| Formula | Space group | Method | Result |
|---|---|---|---|
| cubic Mo2Rb6O9 | Fm-3m | ML-HSE06 | n_max − n_min 0.000 |
| rhombohedral Sn8Ca3NaP8 | R-3m | ML-r2SCAN | imaginary dielectric function ε2 (interband only) at 5 eV 10.2 |